Machine-learning estimates, not calculations

As on Si's site next to Fe on Hf's site in HfSiO4 in I41/amd was studied in surrogate DFT-HSE06 (remark: shallow levels aren't counted), where its double donor level (+2/+1) below E_c equals 6.88 eV.